Machine-learning estimates for known or invented materials.

Task: estimate the ML-DFT-r2SCAN result for Bi1 Ge1 Sr1 (space group P6₃/mmc).
Answer: formation energy from the elements -0.51 eV atom⁻¹